Rough figures, taken from calculations and perturbed at random

## wurtzite BeO, vacancy-mediated lithium diffusion on the beryllium sublattice, 3- charge state
approximate r2SCAN meta-GGA results
remark: The guest and the vacancy have formal charges of one sign, so they may repel, and be kept together only by the definition
migration barrier in the (0 0 1) plane: 1.5 eV

## CdTe (F-43m), In migration by the interstitial mechanism, zinc-blende, charge +3
approximate HSE06 hybrid DFT results
remark: In r2SCAN a form with the displaced host atom further from the guest, or the host further rearranged, lies up to 0.6 eV below the lowest compact form
3D migration energy barrier Em: 0.61 eV

## rutile SnO2, interstitial tantalum diffusion, 3+ charge state
approximate r2SCAN meta-GGA results
remark: At the lowest form or the saddle a carrier is only weakly bound, and spreads over much of the supercell
migration barrier in the (0 0 1) plane: 1.71 eV

## bulk 2H-WS2, interstitial titanium diffusion, 2+ charge state, unpaired electrons: 2
approximate r2SCAN meta-GGA results
remark: r2SCAN's barrier changed by -0.15 eV from the smaller supercell to the larger, so it may not be converged in the cell's size
migration barrier in the (0 0 1) plane: 1.13 eV

## AlAs (F-43m), Ti migration by the vacancy mechanism, zinc-blende, on Al's site, paired with a vacancy of Al, charge -2
approximate HSE06 hybrid DFT results
3D migration energy barrier Em: 1.57 eV

## LiTaO3 (R3c), Ca migration by the interstitial mechanism, rhombohedral, charge +2
approximate r2SCAN meta-GGA results
remark: In r2SCAN the search met a form with two or more host atoms on other elements' sites, 3.2 eV under the path's top
3D migration energy barrier Em: 4.35 eV

## θ-Al2O3, vacancy-mediated carbon diffusion on the oxygen sublattice, 2- charge state
approximate HSE06 hybrid DFT results
remark: At the highest saddle the closed shell isn't the lowest electronic state
[0 1 0] migration barrier: 4.07 eV

## GaSb (F-43m), Br migration by the interstitial mechanism, zinc-blende, charge -1
approximate r2SCAN meta-GGA results
remark: In r2SCAN, at the highest saddle, a mostly filled level lies 0.26 eV above the host's conduction edge, so with that method's gap the defect may not hold this charge there
3D migration energy barrier Em: 1.04 eV

## C (Fd-3m), W migration by the interstitial mechanism, diamond-cubic, charge 0
approximate r2SCAN meta-GGA results
3D migration energy barrier Em: 3.72 eV

## GaN (P63mc), Au migration by the interstitial mechanism, wurtzite, charge +1
approximate HSE06 hybrid DFT results
migration barrier in the (0 0 1) plane: 0.61 eV

## zinc-blende ZnTe, interstitial chlorine diffusion, 1+ charge state
approximate r2SCAN meta-GGA results
remark: The final single points moved r2SCAN's barrier by -0.15 eV, so it depends on the k-points, or on which electronic state a run finds
3D migration energy barrier Em: 0.98 eV

## zinc-blende ZnS, interstitial lanthanum diffusion, 3+ charge state
approximate HSE06 hybrid DFT results
3D migration energy barrier Em: 0.94 eV

## monoclinic ZrO2, interstitial platinum diffusion, neutral charge state
approximate r2SCAN meta-GGA results
remark: The lowest form's or the saddle's largest moves, in the smaller cell and then in HSE06, add up to over 0.8 Å, so HSE06's value is less sure
migration barrier in the (1 0 0) plane: 2.53 eV

## α-quartz SiO2, interstitial aluminum diffusion, 1+ charge state
approximate r2SCAN meta-GGA results
[0 0 1] migration barrier: 1.32 eV

## tetragonal SrTiO3, interstitial hydrogen diffusion, 1+ charge state
approximate r2SCAN meta-GGA results
3D migration energy barrier Em: 0.25 eV

## hexagonal La2O3, interstitial vanadium diffusion, 2+ charge state, unpaired electrons: 3
approximate HSE06 hybrid DFT results
remark: The lowest form's or the saddle's largest moves, in the smaller cell and then in HSE06, add up to over 0.8 Å, so HSE06's value is less sure
migration barrier in the (0 0 1) plane: 2.21 eV